Approximate values: calculated results with some random noise added.

At the approximate HSE06 level, the binding energy (positive if they attract) (Cd_Ga(0) + P_N(0) → Cd_Ga–P_N(0)) for the phosphorus-cadmium pair (P_{N}–Cd_{Ga}) in GaN (remark: Cd_Ga–P_N can rearrange into a lower defect) is about 0.3 eV.
For a system consisting of C in place of Ge at the interface of GaAs on Ge(110) (1.46×10¹⁴ per cm²), the approximate r2SCAN segregation energy (from the interior of Ge) is -0.16 eV.
Method: approximate dielectric-dependent hybrid with spin–orbit coupling; property: hole barrier from the first layer into the second; structure: the β-Ga₁.₅Al₀.₅O₃/β-Al₁.₅In₀.₂₅Ga₀.₂₅O₃ heterojunction, coherently strained to (2̄01)-oriented β-Al₁.₅In₀.₂₅Ga₀.₂₅O₃ (remark: this method failed a lab check: barrier for holes); value: about 0.2 eV.
Estimated electron barrier for Ta₄N₅(001) [I4/m]/RuSi(100) [P2₁3] (remark: this method failed a lab check: a barrier's change between two metals on one substrate) (approximate r2SCAN+rVV10 with HSE06 band edges): about 0.6 eV.
Checked the approximate r2SCAN migration barrier (along [1 0 0]) for diffusion of the S_{O}-Va_{O} complex in polar orthorhombic HfO₂ (neutral) (remark: At the highest saddle the closed shell isn't the lowest electronic state) and got 2.4 eV.
For diffusion of the Ga_{Ta}-Va_{Ta} complex in WC-type NTa, we find the approximate r2SCAN migration barrier (within the (0 0 1) plane) to be 3.63 eV.
The approximate HSE06 functional places the segregation energy (from the interior of Ge) for S in place of Ge or Si at the interface of Si0.5Ge0.5 on Ge(001) (1.55×10¹⁴ per cm²) (remark: the alloy is an ordered stand-in) at -0.22 eV.
In this work, the binding energy (positive if they attract) (S_Si(0) + Te_Si(+1) → S_Si–Te_Si(+1)) for the tellurium-sulfur pair (Te_{Si}–S_{Si}) in Si at the approximate HSE06 level is about 1.95 eV.
Within approximate HSE06, the energy relative to the main interface site (as an interstitial, in the interface) for Cu as an interstitial at the interface of In0.5Al0.5P on In0.5Ga0.5P(001) (1.55×10¹⁴ per cm²) comes to 0.0 eV.
For the silicon-phosphorus pair (Siᵢ–P_{Si}) in Si (remark: P_Si–Si_i(0) has rearranged away from the named sites; P_Si–Si_i(-1) has rearranged away from the named sites), the approximate HSE06 transition level below conduction band (0/-1) is about 0.04 eV.
Going by approximate PBE0, the transition level above valence band (0/-2) for a vacancy of Ge next to a vacancy of O in alpha-quartz GeO2 (P3121) (remark: the host may rearrange around v_Ge–v_O(0); v_Ge–v_O(0) may not be converged; v_Ge–v_O can rearrange into a lower defect) should be about 4.64 eV.
For the niobium-aluminum pair (Nb_{Hf}–Al_{Hf}) in monoclinic HfO₂, the approximate HSE06 transition level above valence band (0/-1) is 4.33 eV.
Question: For the Ga₀.₃₇₅In₀.₆₂₅As/InSb₀.₀₆₂₅As₀.₉₃₇₅ heterojunction, coherently strained to (001)-oriented InAs, what is the hole barrier from the first layer into the second in approximate HSE06 with spin–orbit coupling? Answer: -0.07 eV.
Within approximate r2SCAN, the metastable transition level above valence band (-1/-2) for the silicon-oxygen pair (Si_{Ga}–O_{As}) in AsGa (remark: O_As–Si_Ga(-2) has rearranged away from the named sites) comes to about 1.1 eV.
For reference, the approximate r2SCAN transition level above valence band (-1/-2) for Be on B's site next to Be on B's site in BN (F-43m) is 1.6 eV.
In the approximate HSE06 description of Mn on Ga's site next to Sn on Ga's site in wurtzite GaN (P63mc), the transition level below conduction band (+2/+1) is 2.75 eV.
The migration barrier (in all three dimensions) for Sbᵢ migration in 3C-CSi (+3 charge state) (remark: r2SCAN's barrier changed by -0.59 eV from the smaller supercell to the larger, so it may not be converged in the cell's size; In r2SCAN a form with the displaced host atom further from the guest, or the host further rearranged, lies up to 0.5 eV below the lowest compact form), according to approximate r2SCAN, is about 3.07 eV.
